Estimated by a model fitted to DFT

crystal & system & functional & remark & result \\
\hline
wurtzite AlN & Cl_i interstitial beside a Be_Al substitution & ML-HSE06 & shallow levels aren't counted & E(+1/0) − E_VBM 0.49 eV \\
Ga2O3 & +3 state of Sc on interstitial sites, β-phase & surrogate HSE06 & - & migration barrier 0.79 eV \\